Calculated results with some random noise added

When a single H interstitial directly beside the Mo vacancy in 2H-MoS2 is calculated with approximate HSE06, the transition level for 0/-1 relative to the VBM is 0.7 eV.
We ran approximate HSE06 on interstitial C next to the C_i defect in 4H-SiC and found that its binding energy (positive if they attract) (C_i(0) + C_i(+1) → C_i–C_i(+1)) is 5.28 eV.
We ran approximate HSE06 on the Al_Zn-V_S complex in zinc-blende ZnS (F-43m) and found that its binding energy for Al_Zn(+1) + v_S(-2) → Al_Zn–v_S(-1) is 1.03 eV.
We ran approximate HSE06 on fluorine substituting for oxygen next to silicon replacing a hafnium atom in o-HfO2 (Pca21) (remark: some electrons of F_O–Si_Hf(-2) may be the host's own) and found that its binding energy of the -2 complex is 0.98 eV.
We ran approximate r2SCAN on Ag interstitial [+2] in LiTaO3 (R3c) (rhombohedral, unpaired electrons: 1) and found that its migration barrier (within the (0 0 1) plane) is 1.76 eV.
We ran approximate r2SCAN on mobile interstitial Co in charge state +1 in Al2O3 (corundum, unpaired electrons: 2) and found that its energy barrier for diffusion (excluding formation) (within the (0 0 1) plane) is 2.99 eV.
When a complex of Al in place of one Y atom and a missing Y atom in cubic Y2O3 is calculated with approximate HSE06 (remark: the host may rearrange around Al_Y–v_Y(-1)), the energy released by the reaction Al_Y(0) + v_Y(-1) → Al_Y–v_Y(-1) is 1.25 eV.
When a complex of beryllium at a boron site and a V_B vacancy in bulk hexagonal BN is calculated with approximate HSE06 (remark: Be_B–v_B(-3) may not be converged; Be_B–v_B can rearrange into a lower defect), the transition level for -2/-3 relative to the VBM is 4.91 eV.